# Approximate values from a learned model for real and hypothetical materials (not first-principles results)

Within ML-DFT (r2SCAN), SrYO(BO3) (space group Pnma) is found to have an incompressibility of 105 GPa.